Machine-learning estimates, not calculations

Calculations on P on C's site next to interstitial Li in 4H-SiC (space group P63mc) with ML-predicted HSE06 yield a binding energy (positive if they attract) (P_C(+1) + Li_i(+1) → P_C–Li_i(+2)) of -0.28 eV.

Calculations on the Li$_\text{Hf}$–Ga$_\text{O}$ center in ordered Hf$_{0.5}$Zr$_{0.5}$O$_2$ (space group Pc, #7) (ordered arrangement of the alloy atoms) with estimated HSE06 yield a binding energy (positive if they attract) (Ga_O(0) + Li_Hf(-3) → Ga_O–Li_Hf(-3)) of 1.14 eV.

With estimated HSE06, we obtain for the Ti$_\text{W}$–Nb$_\text{W}$ center in 2H-tungsten diselenide a binding energy (positive if they attract) (Nb_W(-1) + Ti_W(-2) → Nb_W–Ti_W(-3)) of -1.05 eV.

Calculations on the Re$_\text{Al}$–Be$_\text{Al}$ center in theta-aluminum oxide with ML-HSE06 yield a binding energy (positive if they attract) (between neutral defects) of 3.63 eV.

Calculations on the Na$_\text{i}$–Cd$_\text{Ge}$ center in diamond-cubic germanium with ML-HSE06 yield a binding energy (positive if they attract) (between neutral defects) of 1.46 eV.

Calculations on Te on Si's site next to interstitial K in diamond cubic Si (space group Fd-3m) with surrogate HSE06 yield a binding energy (positive if they attract) (Te_Si(0) + K_i(+1) → Te_Si–K_i(+1)) of 0.41 eV.

Calculations on the W$_\text{Al}$–Na$_\text{Al}$ center in zinc-blende aluminum arsenide with surrogate HSE06 yield a binding energy (positive if they attract) (Na_Al(-2) + W_Al(+1) → Na_Al–W_Al(-1)) of 0.85 eV.

With ML-HSE06, we obtain for the Si$_\text{As}$–Sb$_\text{Ga}$ center in zinc-blende gallium(III) arsenide a binding energy (positive if they attract) (Fermi level at mid-gap) of 0.92 eV.